# ML estimates for known or invented materials (not calculations)

ML-r²SCAN run on Sr3Y2Cu2PtO10 (space group C2/m, #12), neutral yttrium vacancy, Y-rich finished: energy of formation = 11.25 eV
ML-r²SCAN run on Ti2TaFe3 (space group P4/mmm) finished: electron-phonon resistivity at 300 K = 13.9 μΩ·cm
an ML model of the study of adsorption in HSE06 (starting from r²SCAN's structures) run on YSi6Pd6 (space group P4_2/mnm, #136), (2 1 1) surface plane finished: E_ads of CO (HSE06) = -0.86 eV
ML-r²SCAN+rVV10 run on Zn2Sn2SbP3 (space group C2, #5), (0 0 1) surface plane, from the bulk band edges finished: valence band maximum below the vacuum level = 4.55 eV
ML-r²SCAN run on Cu6AuGe2 (space group P-62m, #189) finished: unscreened plasma frequency = 5.80 eV
ML-HSE06 with spin-orbit coupling where it matters, over all directions run on rhombohedral strontium monouranate finished: effective mass of electrons = 4.2 mₑ
ML-r²SCAN+rVV10 run on amorphous tin indium zinc hafnium oxide (In/(Sn+In+Zn+Hf) = 0.37, Zn/(Sn+In+Zn+Hf) = 0.1, Hf/(Sn+In+Zn+Hf) = 0.06) (remark: a learned potential made the glass) finished: E_form = -1.88 eV per atom
ML-r²SCAN+rVV10 run on amorphous Ge–Sb–Te–Se (30 at.% Ge, 13 at.% Sb, 23 at.% Te and 34 at.% Se) (remark: a learned potential made the glass) finished: E_form = -0.07 eV per atom
ML-HSE06 run on Sr2AlTiO6 (space group Fm-3m, #225) finished: estimated E_gap = 0.00 eV
ML-r²SCAN run on ScNiRuSe2 (space group I-4m2, #119) finished: unscreened plasma frequency = 3.21 eV
ML-DD-r²SCANH with spin-orbit coupling run on SrZnHg2Te4 (space group Pbca, #61) finished: estimated E_gap = 1.52 eV
ML-r²SCAN+U+rVV10 run on MnSnF4 (space group C2) finished: incompressibility = 33.7 GPa
ML-r²SCAN run on CaB2C6 (space group P6/mmm, #191) (remark: without LO-TO splitting) finished: top zone-centre optical mode = 1560 cm-1
ML-r²SCAN run on BaAcBeH3N2 (space group P1) finished: effective hole mass = 1.44 mₑ
ML-r²SCAN run on SrAl2As2 (space group P2/m, #10), (1 0 0) surface plane finished: valence band maximum below the vacuum level = 3.19 eV
an ML model of the study of a defect (r²SCAN, against HSE06's band edges) run on Sr4Ge3O10 (space group Fmm2, #42), hydrogen at an interstitial site (remark: further charges may be stable) finished: defect formation energy at mid-gap under the most favorable growth conditions = 0.12 eV